Estimates for ideal, clean interfaces

Compound, Method, Remark, Work per unit area to separate the interface into two free surfaces [J/m²]
Fd-3m ZrW2(110) on Im-3m Cr(111), surrogate r2SCAN+rVV10, -, 4.71
film of Ac(100) on LaCrO3(100), surrogate r2SCAN+rVV10, this method failed a lab check: work of separation, 1.89
P-6m2 LiPd(10-10) on Pm-3m FeCo(110), surrogate r2SCAN+rVV10, -, 3.76
film of TiO2(112) (I4_1/amd) on ZrSe3(101), surrogate r2SCAN+rVV10, -, 0.4